a-AlGaSe (atomic ratio Al:Ga:Se = 50:6:44) by ML-DFT (r2SCAN) (remark: a learned potential made the glass) → static relative permittivity 11
a-Si–La–O (23.9 at.% Si, 11.3 at.% La and 64.8 at.% O) by ML-DFT (r2SCAN) (remark: a learned potential made the glass) → static relative permittivity 10
amorphous Ti8Hf56S36 by ML-DFT (r2SCAN) (remark: a learned potential made the glass) → static relative permittivity 18
amorphous In49Fe38Y13 oxide by ML-DFT (r2SCAN) (remark: a learned potential made the glass) → static relative permittivity 16
amorphous Ti68Al32 oxynitride with 21% N by ML-DFT (r2SCAN) (remark: a learned potential made the glass) → static relative permittivity 24
amorphous Zn69Ga17W14 oxide by ML-DFT (r2SCAN) (remark: a learned potential made the glass) → static relative permittivity 13
a-GeSe (atomic ratio Ge:Se = 57:43) by ML-DFT (r2SCAN) (remark: a learned potential made the glass) → static relative permittivity 22
a-Ga–Ti–Y–In–O (15.2 at.% Ga, 9.9 at.% Ti, 7.2 at.% Y, 5.7 at.% In and 62 at.% O) by ML-DFT (r2SCAN) (remark: a learned potential made the glass) → static relative permittivity 17